Properties predicted by machine learning for materials that may not exist.

| formula | symmetry | case | theory | remark | result |
|---|---|---|---|---|---|
| Zr3Au/diamond (001) interface | - | - | ML-r2SCAN | - | interface energy 2.86 J m⁻² |
| a-SiO2/a-HfO2 interface with Ta–Be oxide interlayer (cation ratio 75:25) | - | - | ML-r2SCAN | a learned potential made the glass; this method failed a lab check; the HfO2 is largely crystalline | ΔVt -0.067 V |
| Cu2ZnGeSe4 (001)/CaF2 (110) | - | - | ML-r²SCAN+rVV10 with HSE06 band edges | - | valence band offset ΔEv (positive if lower in CaF2) 4.75 eV |
| thulium(III) sulfide | Immm | (001)-oriented surface, from the bulk band edges | ML-r²SCAN+rVV10 | 4f levels left out | ionization energy 5.98 eV |